ML estimates for materials that may not exist

Q: What does ML-r²SCAN+rVV10 give for Ge0.92Sn0.08O2 glass (remark: a learned potential made the glass)?
A: The Young's modulus is 45.6 GPa.